Estimated by a model fitted to DFT

Q: What does ML-estimated HSE06 give for the Cl_C–Mg_C pair in 4H-silicon carbide (remark: shallow levels aren't counted)?
A: The (+2/+1) CTL above the VBM is 0.94 eV.